# Estimates from a network trained on simulations (not calculations)

non-crystalline Si0.63Y0.33Al0.04O1.815 | ML-r2SCAN meta-GGA (remark: a learned potential made the glass) | formation energy -3.21 eV/atom